{"compound": "Fm-3m VH2(111) on I-42d MgSiAs2(110)", "method": "ML-r2SCAN+rVV10 with HSE06 band edges", "remark": "this method failed a lab check", "Ec − EF at the interface [eV]": 0.7}